a crystalline Ta3YN4 gate electrode on hafnium silicate was studied in ML-r2SCAN meta-GGA (remark: a learned potential made the glass), where its ideal work of separation with unrelaxed surfaces equals 1.2 J m-2.
a Ca3Pt gate electrode on zirconia was studied in ML-r2SCAN meta-GGA (remark: a learned potential made the glass), where its ideal work of separation with unrelaxed surfaces equals 2.9 J m-2.
a HfSi3 gate electrode on alumina was studied in ML-r2SCAN meta-GGA (remark: a learned potential made the glass), where its ideal work of separation with unrelaxed surfaces equals 1.3 J m-2.
Within ML-r2SCAN meta-GGA, a MoTi gate electrode on hafnium silicate, with 7 O/nm² at the interface (remark: a learned potential made the glass) is found to have an ideal work of separation with unrelaxed surfaces of 2.1 J m-2.